# ML estimates for possibly hypothetical materials (not first-principles results)

We ran ML-GW (G0W0@HSE06) on InNb$_3$O$_9$ (space group P$\bar{3}$, #147) and found that its predicted E$_g$ is 6.0 eV.
When a Zn$_{0.75}$Cd$_{0.25}$S$_{0.75}$Te$_{0.25}$/In$_{0.4375}$Al$_{0.5625}$As$_{0.5}$P$_{0.5}$ heterostructure, pseudomorphic on GaAs(001) is calculated with ML-HSE06 with spin–orbit coupling (remark: this method failed a lab check), the conduction band lineup (In$_{0.4375}$Al$_{0.5625}$As$_{0.5}$P$_{0.5}$ measured from Zn$_{0.75}$Cd$_{0.25}$S$_{0.75}$Te$_{0.25}$) is 0.3 eV.